ML-r2SCAN gives Sr10Zn20Ag5Pd9Pt6 in Pmmn an estimated band gap of 0.0 eV.

ML-r2SCAN gives LaBeCuSi2S8 in P31 an estimated band gap of 0.5 eV.